Surrogate-model predictions

formula, symmetry, system, functional, result
silicon, -, complex of palladium at a silicon site and platinum at a silicon site, surrogate HSE06, pair binding energy (Pd_Si(0) + Pt_Si(0) → Pd_Si–Pt_Si(0)) 1.22 eV
4H-SiC, -, As_C-V_Si complex, surrogate HSE06, neutral complex dissociation energy 4.85 eV
orthorhombic Si2N2O, -, Sb on Si's site next to a vacancy of N, ML-estimated HSE06, "complex binding energy, Sb_Si(-1) + v_N(-2) → Sb_Si–v_N(-3) 1.58 eV"
zinc-blende GaSb, F-43m, nearest-neighbor pair of a lithium atom at an interstitial site and a magnesium atom occupying a gallium site, ML-estimated HSE06, complex binding energy for total charge 0 0.31 eV
wurtzite AlN, -, "As on the N site paired with an extra, interstitial N atom", ML-estimated HSE06, binding energy (attraction positive) for As_N(+2) + N_i(+1) → As_N–N_i(+3) 1.48 eV
wurtzite GaN, -, Cd on Ga's site next to Y on Ga's site, surrogate HSE06, binding energy with pair and constituents neutral 0.04 eV
α-Al2O3, R-3c, complex of Li substituting for Al and S substituting for O at nearest-neighbour separation, ML-estimated HSE06, defect-pair binding energy for Li_Al(-2) + S_O(0) → Li_Al–S_O(-2) 0.38 eV
bulk 2H-WS2, -, Nb at a site normally held by W as a nearest neighbour of an extra F atom between lattice sites, ML-estimated HSE06, binding energy in the neutral charge state -0.38 eV
α-quartz SiO2, -, Ag substituting for Si next to a F atom at an interstitial site, ML-estimated HSE06, reaction energy gain for Ag_Si(-2) + F_i(-1) → Ag_Si–F_i(-3) -0.55 eV
monoclinic HfO2, P21/c, "Nb on Hf's site next to interstitial vanadium (V, which isn't a vacancy)", estimated HSE06, complex binding energy (positive = bound) for Fermi level in the middle of the gap -0.33 eV
zinc-blende InP, -, 1NN complex of the In vacancy with the F_P substitutional defect, ML-predicted HSE06, equilibrium binding energy at the conduction band's bottom 2.16 eV
zinc-blende BAs, -, interstitial Cr as a nearest neighbour of substitutional C on the B site, ML-predicted HSE06, equilibrium binding energy at the valence band's top -0.31 eV
rutile SnO2, P42/mnm, nitrogen atom occupying an oxygen site paired with a chlorine atom at an interstitial site, estimated HSE06, binding energy for E_F pinned at mid-gap 0.39 eV
wurtzite ZnO, P63mc, 1NN complex of the Cu_Zn substitutional defect with Sr at a site normally held by Zn, ML-predicted HSE06, energy released by the reaction Cu_Zn(+1) + Sr_Zn(0) → Cu_Zn–Sr_Zn(+1) 0.14 eV
monoclinic ZrO2, -, "nearest-neighbor pair of an extra, interstitial nickel atom and a vacant zirconium site", ML-predicted HSE06, stabilization energy of the pair in v_Zr(-1) + Ni_i(+2) → v_Zr–Ni_i(+1) 3.01 eV
HfSiO4, I41/amd, K on Si's site next to interstitial C, surrogate HSE06, binding energy (positive if they attract) (K_Si(-3) + C_i(-2) → K_Si–C_i(-5)) -1.26 eV